Compound & Symmetry & Theory & Formation energy from the elements [eV/atom] \\
\hline
BiMgO$_6$SiY & Pc & ML-r²SCAN & -2.79 \\